ML estimates (not first-principles results)

We ran ML-r2SCAN on the (100) surface plane of SrNiSi3 [I4mm] and found that its E_vac − EF is 3.7 eV. We ran ML-r2SCAN+rVV10 on the (10-11) surface plane of Pt2RhTe6 [P-31m] and found that its E_vac − EF is 4.9 eV. We ran ML-r2SCAN on the (100) surface of Cr3Se4 [C2/m] and found that its E_vac − EF is 4.9 eV. When the (100) surface of Sc6GeSe5 [C2/m] is calculated with ML-r2SCAN, the E_vac − EF is 3.0 eV. We ran ML-r2SCAN on the (11-20) surface plane of BaOs3RhB4 [R-3] and found that its E_vac − EF is 2.8 eV. We ran ML-r2SCAN on the (10-11) surface plane of Mg2Ag5Zn2 [P-6m2] and found that its E_vac − EF is 4.1 eV. When the (201) surface plane of HoCoGa [Pnma] is calculated with ML-r2SCAN, the E_vac − EF is 3.6 eV. We ran ML-r2SCAN on the (001) surface plane of TaNb4 [I4/m] and found that its E_vac − EF is 3.8 eV.